Machine-learning estimates, not calculations

According to estimated r²SCAN+rVV10, tetragonal Zr2Si(001)/hexagonal NbSi2(10-10) has an ideal work of separation of 3.91 J m⁻².

According to estimated r²SCAN+rVV10, Al(111) on K-terminated KMgF3(001) (remark: this method failed a lab check: a work of adhesion's change between two substrates) has an ideal work of separation of 0.31 J m⁻².

According to estimated r²SCAN+rVV10, tetragonal MoSi2(001)/MgCu2-type ScNi2(111) has an ideal work of separation of 4.37 J m⁻².

At the estimated r²SCAN+rVV10 level, monoclinic ZrSe3(001)/cubic Si(110) shows an ideal work of separation of 1.51 J m⁻².